1. H$_2$KTiF$_6$(001) slab [Immm], from the bulk band edges: ML-HSE06 electron affinity 2.97 eV
2. Ca$_2$SiO$_4$ (dicalcium silicate) [Fd$\bar{3}$m], (111)-oriented surface, from the bulk band edges: ML-HSE06 electron affinity -1.02 eV
3. SeS (selenium monosulfide) [Fddd], (010)-oriented surface, from the bulk band edges: ML-HSE06 electron affinity 3.64 eV
4. Sr$_2$Sn$_3$O$_8$(31$\bar{1}$) slab [C2/m], from the bulk band edges: ML-r²SCAN electron affinity 3.59 eV
5. CaAgTeF(101) slab [P4/nmm], from the bulk band edges: ML-HSE06 electron affinity 2.55 eV
6. Cu$_2$GeTe$_3$ (copper germanium telluride) [Cmc2$_1$], (110)-oriented surface, from the bulk band edges: ML-r2SCAN+rVV10 electron affinity 4.60 eV
7. Sb$_2$O$_5$ (antimony pentoxide) [C2/c], (100)-oriented surface, from the bulk band edges: ML-HSE06 electron affinity 6.41 eV
8. YSeBr(201) slab [Pnma], from the bulk band edges: ML-HSE06 electron affinity 3.67 eV
9. Lu$_5$ThIn$_5$Te$_9$Se$_2$S(110) slab [Imm2], from the bulk band edges: ML-HSE06 electron affinity 3.67 eV
10. Mg2CaUO6 [P21/c], (10-1) surface, from the bulk band edges: ML-r²SCAN electron affinity 4.08 eV
11. CuAl$_3$PN$_5$(100) slab [C222$_1$], from the bulk band edges: ML-r²SCAN electron affinity 2.26 eV
12. Sc$_2$Bi$_2$O$_7$(10$\bar{1}$) slab [P2$_1$], from the bulk band edges: ML-HSE06 electron affinity 4.19 eV
13. K2Mn3Cl8 [R-3m], (10-11) surface, from the bulk band edges: ML-HSE06 electron affinity 2.06 eV
14. In7S10 [R32], (0001) surface, from the bulk band edges: ML-HSE06 electron affinity 4.21 eV
15. Re$_4$Ge$_7$(001) slab [P$\bar{4}$c2], from the bulk band edges: ML-HSE06 electron affinity 3.61 eV
16. Zn$_2$Si$_2$SbAsN$_2$(010) slab [Cc], from the bulk band edges: ML-HSE06 electron affinity 3.68 eV
17. LiScTe2 [I-42d], (110) surface, from the bulk band edges: ML-HSE06 electron affinity 3.46 eV
18. BaYAgS3 [Cmcm], (130) surface, from the bulk band edges: ML-HSE06 electron affinity 2.17 eV
19. CsUPO$_6$(130) slab [I4/m], from the bulk band edges: ML-r²SCAN electron affinity 4.43 eV
20. C$_3$SiO$_8$(112) slab [I$\bar{4}$2m], from the bulk band edges: ML-HSE06 electron affinity 2.64 eV
21. SrS [Fm-3m], (100) surface, from the bulk band edges: ML-r²SCAN electron affinity 1.97 eV
22. MgBe8Cd7Te2Se14 [P4mm], (001) surface, from the bulk band edges: ML-HSE06 electron affinity 3.22 eV
23. Ba$_4$FeRuO$_8$(010) slab [Cmmm], from the bulk band edges: ML-HSE06 electron affinity 1.34 eV
24. PbF$_4$ (lead tetrafluoride) [Fdd2], (110)-oriented surface, from the bulk band edges: ML-HSE06 electron affinity 7.79 eV
25. In7TeIrO8 [F-43m], (110) surface, from the bulk band edges: ML-r²SCAN electron affinity 4.12 eV
26. ZnGeAsP(110) slab [I2$_1$2$_1$2$_1$], from the bulk band edges: ML-HSE06 electron affinity 3.77 eV
27. TiAs2O7 [P21], (100) surface, from the bulk band edges: ML-HSE06 electron affinity 5.96 eV
28. Ba$_2$PtO$_2$Se$_2$(001) slab [C2/m], from the bulk band edges: ML-HSE06 electron affinity 2.54 eV
29. Be$_2$V$_2$O$_7$(31$\bar{1}$) slab [C2/m], from the bulk band edges: ML-HSE06 electron affinity 5.40 eV
30. Ce$_4$NSe$_3$Cl$_3$(110) slab [Cmc2$_1$], from the bulk band edges: ML-r²SCAN electron affinity 3.67 eV
31. Sr$_3$SnSe$_4$(100) slab [I$\bar{4}$3m], from the bulk band edges: ML-HSE06 electron affinity 2.18 eV
32. Ba3Sr3NbGe2N7 [Cmcm], (010) surface, from the bulk band edges: ML-HSE06 electron affinity 1.04 eV